At the ML-r²SCAN+D3 level, a-Te$_{0.57}$Se$_{0.23}$Si$_{0.13}$Ge$_{0.07}$ (remark: a learned potential made the glass) shows an estimated energy gap excluding band tails of 1.16 eV.

According to ML-r2SCAN, amorphous gallium magnesium oxynitride (Ga$_{0.54}$Mg$_{0.46}$O$_{1.071}$N$_{0.132}$) (remark: a learned potential made the glass) has an estimated band gap including tail states of 2.72 eV.

According to ML-r2SCAN, amorphous silicon yttrium aluminum oxynitride (Si$_{0.54}$Y$_{0.34}$Al$_{0.12}$O$_{1.077}$N$_{0.462}$) (remark: a learned potential made the glass) has an estimated band gap including tail states of 3.61 eV.

According to ML-HSE06, a-Se$_{0.38}$Te$_{0.24}$Ga$_{0.2}$As$_{0.18}$ (remark: a learned potential made the glass) has an estimated energy gap excluding band tails of 1.74 eV.